Surrogate-model predictions

formula	method	remark	W_sep [J m⁻²]
I4/mmm La2BiO2(103) on Fm-3m HoS(100)	ML-predicted r2SCAN+rVV10	-	1.33
Ti₂GaC(0001)/CaTiO₃(100) interface	ML-predicted r2SCAN+rVV10	this method failed a lab check: work of separation	3.18
IrP₃(100)/CaZrO₃(010) interface	ML-predicted r2SCAN+rVV10	-	1.18
YPd₃(110)/BaSrTi₂O₆(100) [perovskite (110)] interface	ML-predicted r2SCAN+rVV10	this method failed a lab check: work of separation	2.01